Estimates for ideal, clean interfaces

crystal	functional	remark	ideal work of separation (W_sep) [J m-2]
F-43m YPtSb(110) on I4/mmm Na2HgO2(001)	ML-estimated r2SCAN+rVV10	-	0.91
Cu(111) [Fm-3m]/PtIn₂(110) [Fm-3m]	ML-estimated r2SCAN+rVV10	-	2.48
FePd(001) [P4/mmm]/RhTe(10-11) [P6₃/mmc]	ML-estimated r2SCAN+rVV10	-	3.19
TiSi(210) [Pnma]/ScTaO₄(010) [P2/c]	ML-estimated r2SCAN+rVV10	this method failed a lab check: work of separation	1.23